# Estimates from a network trained on simulations for real and hypothetical materials

At the ML-RPBE level, the Ni2TcCo(101) surface (space group #10) shows a DFT-RPBE adsorption energy E_ads of O of -0.4 eV.

At the ML-RPBE level, the (112) surface of YCu6Si2 (space group P4/mmm) shows a DFT-RPBE adsorption energy E_ads of H of -0.2 eV.

According to ML-r2SCAN, the MgCuAg14(120) surface (space group #38) has a H adsorption energy (r2SCAN) of -0.1 eV.

According to ML-RPBE, the NiAlSi(110) surface (space group #129) has an OH adsorption energy using the revised PBE functional of Hammer, Hansen and Nørskov of -0.8 eV.

At the ML-RPBE level, the (111) surface of Fe8H7 (space group Fm-3m) shows a DFT-RPBE adsorption energy E_ads of H of -0.3 eV.

At the ML-r2SCAN level, the (20-1) surface of Li2Pd (space group P1) shows a DFT-r2SCAN NH3 adsorption energy of -0.8 eV.

According to ML-RPBE, the (11-26) surface of CaCr2Al10 (space group R3m) has an OH adsorption energy using the revised PBE functional of Hammer, Hansen and Nørskov of -1.3 eV.

At the ML-RPBE level, the Co2P2O7(110) surface (space group #12) shows a DFT-RPBE adsorption energy E_ads of C of 4.6 eV.